1. Zr2CoAs in Amm2: ML-r2SCAN lowest bulk plasmon energy 18 eV
2. Cu2PdAl in Cmcm, No. 63: ML-r2SCAN lowest bulk plasmon energy 15 eV
3. La2MgIn in Pmmm: ML-r2SCAN lowest bulk plasmon energy 11 eV
4. Ca2Ag6Sn in C2/m, No. 12: ML-r2SCAN lowest bulk plasmon energy 9 eV